Calculated results with some random noise added

## monoclinic ZrO2 (#14), Fe_i migration, monoclinic, triply positive, unpaired electrons: 3
approximate DFT (r2SCAN) results
remark: If the spin changes on the way, to 5 unpaired electrons, the barrier in r2SCAN could be as low as 2.87 eV; If the spin changes on the way, to 5 unpaired electrons, the barrier in HSE06 could be as low as 2.59 eV
migration barrier along [1 0 1]: 2.93 eV

## ZnSe (F-43m), Co migration by the interstitial mechanism, zinc-blende, charge +1, unpaired electrons: 2
approximate DFT (r2SCAN) results
3D migration barrier: 0.38 eV

## GaN, O–Cd complex (ON–CdGa)
approximate hybrid DFT (HSE06) results
E_b (positive if bound) for E_F at midgap: 0.75 eV

## GaP, Ge_i migration, net charge 0
approximate DFT (r2SCAN) results
3D migration barrier: 0.51 eV